Machine-learning estimates, not calculations

hexagonal Be(0001) with a hexagonal LiPd(101̄1) overlayer by estimated r²SCAN+rVV10 -> W_sep 2.86 J/m²
Pm-3m PrCd(111) on Pm-3m YMg(110) by estimated r²SCAN+rVV10 -> W_sep 1.78 J/m²
hexagonal YSi₂(112̄0) with a monoclinic TaSb₂(001) overlayer by estimated r²SCAN+rVV10 -> W_sep 2.21 J/m²
cubic InP(111)B with an orthorhombic PtSi(101) overlayer by estimated r²SCAN+rVV10 (remark: this method failed a lab check: work of separation) -> W_sep 1.71 J/m²
α-CaF₂(110) with an orthorhombic KO(010) overlayer by estimated r²SCAN+rVV10 -> W_sep 0.56 J/m²
rhombohedral LiPb(011̄2) with an ε-Cu₁₅Si₄(110) overlayer by estimated r²SCAN+rVV10 -> W_sep 1.84 J/m²
P4/mbm Nb3B2(111) on P63/mmc Re(0001) by estimated r²SCAN+rVV10 -> W_sep 5.26 J/m²
orthorhombic LaGaO₃(110) with a B2 YbIn(111) overlayer by estimated r²SCAN+rVV10 (remark: this method failed a lab check: work of separation) -> W_sep 1.69 J/m²
cubic YZn(110) with a cubic ScAl₃(110) overlayer by estimated r²SCAN+rVV10 -> W_sep 2.4 J/m²
cubic MgPd(110) with a cubic LiZn(100) overlayer by estimated r²SCAN+rVV10 -> W_sep 1.9 J/m²
P-3m1 ZrTe2(0001) on Cmcm YGe(001) by estimated r²SCAN+rVV10 -> W_sep 0.86 J/m²
orthorhombic CoAsS(010) with a normal spinel MgIn₂S₄(100) overlayer by estimated r²SCAN+rVV10 -> W_sep 0.67 J/m²
F-43m ZnSe(110) on I-4 ZnIn2Se4(100) by estimated r²SCAN+rVV10 -> W_sep 0.31 J/m²
hexagonal WSe₂(0001) with an orthorhombic Bi₂O₂S(110) overlayer by estimated r²SCAN+rVV10 -> W_sep 0.3 J/m²
orthorhombic V₃B₄(110) with a tetragonal Ba₂Nb₅O₉(001) overlayer by estimated r²SCAN+rVV10 -> W_sep 1.91 J/m²
rhombohedral AlF₃(101̄4) with a tetragonal Ti₂N(210) overlayer by estimated r²SCAN+rVV10 (remark: this method failed a lab check: work of separation) -> W_sep 1.38 J/m²
Cmcm TiSi2(010) on P42/mnm Ti2N(111) by estimated r²SCAN+rVV10 -> W_sep 3.91 J/m²
monoclinic CaGa₄O₇(110) with a cubic LuS(100) overlayer by estimated r²SCAN+rVV10 (remark: this method failed a lab check: work of separation) -> W_sep 2.07 J/m²
Ag(111) on top of LaAlO₃(101̄0) (rhombohedral perovskite structure) by estimated r²SCAN+rVV10 (remark: this method failed a lab check: a work of adhesion's change between two substrates) -> W_sep 0.72 J/m²
hexagonal Pt₂B(0001) with a cubic YB₁₂(111) overlayer by estimated r²SCAN+rVV10 -> W_sep 3.97 J/m²
rhombohedral KLaTe₂(011̄2) with a rhombohedral LaCuO₂(011̄2) overlayer by estimated r²SCAN+rVV10 -> W_sep 0.53 J/m²
rhombohedral RbTbSe₂(0001) with a rhombohedral SbI₃(011̄2) overlayer by estimated r²SCAN+rVV10 -> W_sep 0.31 J/m²
cubic ZnS(110) with a 3C-Ag(110) overlayer by estimated r²SCAN+rVV10 (remark: this method failed a lab check: work of separation) -> W_sep 0.82 J/m²
trigonal SrZn₂As₂(101̄1) with a monoclinic HfO₂(101̄) overlayer by estimated r²SCAN+rVV10 -> W_sep 0.99 J/m²
hexagonal Mg(0001) with a Cu3Au-type NbIr₃(100) overlayer by estimated r²SCAN+rVV10 -> W_sep 3.87 J/m²
face-centered cubic Pt(111) with a cubic Ir(100) overlayer by estimated r²SCAN+rVV10 -> W_sep 4.96 J/m²
rhombohedral TlErS₂(0001) with a trigonal Ta₂C(101̄0) overlayer by estimated r²SCAN+rVV10 (remark: this method failed a lab check: work of separation) -> W_sep 1.74 J/m²
P63/mmc Ti2AlN(0001) on Pmmn Ag3Sn(100) by estimated r²SCAN+rVV10 -> W_sep 3.66 J/m²
trigonal CaO₂H₂(0001) with a vacancy-ordered double perovskite Cs₂ZrCl₆(111) overlayer by estimated r²SCAN+rVV10 -> W_sep 0.3 J/m²
P63/mmc Ru(10-11) on Immm Na2PtO2(011) by estimated r²SCAN+rVV10 (remark: this method failed a lab check: work of separation) -> W_sep 0.89 J/m²
cubic Rb₂PtCl₆(110) with a cubic Na₂Se(110) overlayer by estimated r²SCAN+rVV10 -> W_sep 0.32 J/m²
P-6m2 MoP(10-10) on P63/mmc Ti(0001) by estimated r²SCAN+rVV10 -> W_sep 4.82 J/m²